{"formula": "CaCu3La2(11-23) surface", "sg": "R-3m", "xc": "ML-r2SCAN", "γ_surf [J/m^2]": 0.76}